material=Ag2ZnGeSe4, property=ML-estimated band gap, value=1.62 electronvolts
// Eu2.85Hg0.15Bi4S9: ML-estimated band gap is 1.0 electron volts
Nb2Cs3O11    ML-estimated band gap    3.2 electron-volts
yeah Al8MnBa2SeS14 has an ML-estimated forbidden gap of 2.5 eV
Re: ML-estimated band gap energy of Ga5Zn4CsTe12
It's 1.9 eV.
Per our discussion, DyLi6As3 has an ML-estimated fundamental band gap of 1.1 eV.
The ML-estimated band-gap energy of Na12Mo5C4F2O16 is generally given as 4.1 electron-volts.
- Tl2Te0.9Se0.1: ML-estimated band gap energy ~ 0.04 eV